Estimates, from a fitted model

Each compound, then its ML-estimated band-gap energy [eV]
LaPS4 3.56
Rb3TbF6 8.91
Cs3La0.7Sb1.3Cl9 3.30
Ca3Cu1.99Ni0.01Cl2O4 1.41
AgLiZnS2 2.59
DyFO 6.78
Li2Co0.8Fe0.2S2O8 3.65
SrGa2SnSe6 2.04
Fe0.95Al0.05MoO4 1.82
AlSb0.5As0.5 1.69
monoclinic K3PrCr3O12 (C2/c) 2.29
Na3TeClO4 3.99
YBTe3 1.02
TeOF 3.70
Rb4Se9O9 2.94
Cs2PbI3Cl3 1.83
I8Sb2S15 1.84
Cs2Sn0.9In0.1Cl5.89 4.34
Ni0.92Fe0.08O 3.70
La6ZnSn2S14 2.40
LiCoBO3 3.61
Na3Nd6Ga5Ru3O24 1.75
Sb1.8Ta0.2O5 3.69
AuBr0.15Cl0.85O 1.60